Surrogate-model predictions

Formula	Symmetry	System	Functional	Remark	Result
HfO2	Pca21	Lu on Hf's site next to Y on Hf's site	ML-estimated HSE06	shallow levels aren't counted	transition level below conduction band (+1/0) 5.6 eV
SiC	F-43m	Co migration by the interstitial mechanism, 3C, charge 0	ML-estimated r2SCAN	-	migration barrier 1.84 eV